At the ML-r2SCAN+D4, without spin-orbit coupling, over all directions level, monoclinic Ge2OS [P21/m, No. 11] shows an electron band mass of 0.50 m_0. At the ML-r2SCAN+rVV10 level, triclinic C10H18CaO5 [P-1, No. 2] shows an electron band mass of 5.1 m_0.